Predictions of a model fitted to DFT for possibly hypothetical materials:

Crystal & Symmetry & Case & Theory & Unrelaxed formation energy [eV] \\
\hline
Ti8SnSi7 & P-1 & neutral Sn vacancy, Sn-rich & ML-DFT (r2SCAN) & 2.2 \\
BaGe2O5 & Pbam & neutral O vacancy, O-rich & ML-DFT (r2SCAN) & 4.7 \\
Pt$_3$P$_2$ & Cmcm & neutral vacant Pt site (VPt), platinum-rich environment & ML-DFT (r2SCAN) & 1.2 \\
ordered In$_{0.5}$Ga$_{0.5}$P & P6$_3$mc & neutral vacant In site (VIn), indium-rich environment & ML-DFT (r2SCAN) & 4.7 \\
Mn5Co5As2P3 & R3 & neutral Mn vacancy, Mn-rich & ML-DFT (r2SCAN) & 1.1 \\
SnSbO$_3$F & P2$_1$/c & neutral vacant O site (VO), oxygen-rich environment & ML-r2SCAN+rVV10 & 4.3 \\
GeS$_2$ & I-42d & neutral vacant S site (VS), sulfur-rich environment & ML-r2SCAN+rVV10 & 2.4 \\
ZnW$_2$O$_5$ & Pbca & neutral vacant W site (VW), tungsten-rich environment & ML-DFT (r2SCAN) & 6 \\
ZrMn$_4$Co$_2$Rh$_3$ & P1 & neutral vacant Zr site (VZr), zirconium-rich environment & ML-DFT (r2SCAN) & 3.5 \\
Al$_2$Zn$_4$Ga$_5$Co$_3$Ni$_3$ & Pmm2 & neutral vacant Zn site (VZn), zinc-rich environment & ML-DFT (r2SCAN) & 1.2 \\
TaCSi & Ima2 & neutral C vacancy, C-rich & ML-DFT (r2SCAN) & 1.3 \\
Bi$_2$SnO$_5$ & Pnma & neutral vacant O site (VO), oxygen-rich environment & ML-DFT (r2SCAN) & 3.5 \\
Zn$_3$Te$_2$ & Cmcm & neutral vacant Te site (VTe), tellurium-rich environment & ML-DFT (r2SCAN) & 3.3 \\
SrAuIn & P-62m & neutral vacant Sr site (VSr), strontium-rich environment & ML-DFT (r2SCAN) & 2.8 \\
strontium fluorapatite (Sr$_5$(PO$_4$)$_3$F) & - & neutral vacant O site (VO), oxygen-rich environment & ML-DFT (r2SCAN) & 6 \\
BeO & P4$_2$/mmc & neutral vacant O site (VO), oxygen-rich environment & ML-DFT (r2SCAN) & 8 \\